## Ba12MgCu3Ag2Au6 (P1)
ML-r2SCAN meta-GGA results
single-crystal elastic constant C11: 38 GPa

## K4Tl2Cd3H8O10 (C2/c)
ML-r²SCAN + spin-orbit coupling results
conduction-band spin-splitting constant α: 0.0000 eV Å

## ScTiCu4GaNb (P-3m1)
ML-r2SCAN meta-GGA results
optical reflectivity R at 633 nm: 49.1 %

## Ba3Hf2Mg7 (R-3m)
ML-r2SCAN meta-GGA results
optical absorption per unit volume of a small spherical particle in water between 400 and 700 nm: 22.9 μm²/μm³

## SrNiMo2O8 (strontium nickel molybdenum oxide) (I-4m2)
ML-r²SCAN shifted to the HSE06 gap results
ordinary-ray index of refraction at a wavelength of 589 nm: 1.99

## Ba4Mg intermetallic (C2/m)
ML-r²SCAN+rVV10 results
net spin moment: 0.005 Bohr magnetons per atom

## P6_3mc ZnO(10-10)/C2/c SnNb2O6(100) junction
ML-r²SCAN+rVV10 with HSE06 band edges results
conduction band offset of the film with respect to the substrate: -0.88 eV

## CuSn2(PO4)2 (P-1)
ML-r²SCAN+U results
vibrational Helmholtz free energy at 298 K: 51 meV per atom

## La2Ir3CuAl4 intermetallic (P-4m2)
ML-r2SCAN meta-GGA results
max. plasma freq.: 4.54 eV

## SrCu2SiTe4 (P2/c), (2 1 -2) facet
ML-r²SCAN+rVV10 results
estimated surface band gap: 0.60 eV

## CoNi8RuSe9 (P-1)
ML-r2SCAN meta-GGA results
magnetization: 0.016 T

## C12H17ReO3 (P2_1)
ML-r²SCAN+rVV10 shifted to the HSE06 gap results
Δn(λ → ∞): 0.066